Estimates, from a fitted model

# ML-estimated lattice thermal conductivity [W/(m K)]; ML-estimated Debye temperature θ_D [kelvin]; ML-estimated volume per atom [Å³ per atom]; ML-estimated energy of formation [eV/atom]
MoCrP$_{2}$ is 21.6 562 13.4 -0.64
RuSn$_{2}$Te is 2.37 234 23 -0.31
CuIn$_{0.3}$Al$_{0.7}$Te$_{2}$ is 3.98 216 28 -0.42
LuNiGe is 4.00 300 16.7 -0.83
ZrMo$_{13}$Sb$_{9}$ is 3.24 335 18.8 -0.17
BaSi2Te is 2.32 234 29 -0.82
OsSb$_{2}$Cl is 3.09 204 24 -0.35
ZrTiPb is 5.3 249 21 -0.38
Ce$_{0.91}$Fe$_{4}$Ga$_{0.4788}$Sb$_{11.4912}$ is 1.44 302 22 -0.23
Eu$_{0.96}$Os$_{3.96}$Au$_{0.04}$Sb$_{11.94}$ is 1.81 253 24 -0.24
Ta$_{0.81}$Sb$_{0.8}$NiAs$_{0.2}$ is 3.18 279 17.3 -0.36
Y$_{0.3}$Er$_{0.7}$N is 9.8 509 14.2 -1.98
CeIn$_{4}$Sb$_{12}$ is 0.95 190 29 -0.24
CrSiS$_{3}$ is 5.9 337 19.2 -0.86
EuBe$_{2}$Sb$_{2}$ is 6.6 269 23 -0.50
AgZnInSe$_{3}$ [F$\bar{4}$3m] is 1.16 195 26 -0.59